{"formula": "Ce2Cs2PuS6", "sg": "No. 12", "xc": "ML-r2SCAN+rVV10", "resistivity times mean free path along best axis [×10⁻¹⁶ Ω m²]": 146}
{"formula": "La2RhSi5", "sg": "No. 63", "xc": "ML-DFT (r2SCAN)", "resistivity times mean free path along best axis [×10⁻¹⁶ Ω m²]": 18.6}